Compound	Space group	Functional	ΣI_IR [km/mol]
orthorhombic RbClO₄	-	ML-r2SCAN	1772
Ca₃Dy₃Y₁₃S₆O₄₅	#5	ML-r2SCAN and HSE06	39933
Na₂In₃Co₄Rh₃F₂₂	#3	ML-r2SCAN+U and PBEsol+U	7726
BaSrZnSb₂	#36	ML-r2SCAN+rVV10 and r2SCAN	890
CuSnAsS₄	#74	ML-r2SCAN	3529
SrVS3	Cc	ML-r2SCAN and HSE06	1803
Ag₂InGaS₄	#82	ML-r2SCAN	2162
Sr₄Zr₃O₁₀	#139	ML-r2SCAN	19229
Co₂GaF₇	#2	ML-r2SCAN+U and HSE06	2529
TeMg₅P₄	#164	ML-r2SCAN	5920
HgGa₂S₄	#82	ML-r2SCAN+rVV10 and r2SCAN	2305
Zn₂ZrGeN₄	#8	ML-r2SCAN	9314
CaZn₂S₃	#44	ML-r2SCAN	1984
olivine-type Tm₂ZnS₄	-	ML-r2SCAN	3037
Mn₂Zn₉In₃Fe₁₆Ag₃S₄₁	#5	ML-r2SCAN+rVV10 and r2SCAN	7962
CaGa2Te6	Cmce	ML-r2SCAN	1878
Ca₃AsN	#194	ML-r2SCAN+rVV10 and r2SCAN	4790
Mg₄Se₃S	#31	ML-r2SCAN+rVV10 and r2SCAN	2399
Zr(AsO4)F	R-3	ML-r2SCAN	6753
K₂NiP₂	#63	ML-r2SCAN	638
RbBiSe₂	#166	ML-r2SCAN+rVV10 and r2SCAN	1101
CuP2	P21/c	ML-r2SCAN	78
LiAl(NH₂)₄	#85	ML-r2SCAN+rVV10 and r2SCAN	4240
Fe2GaAlSe2S2	C2	ML-r2SCAN	2049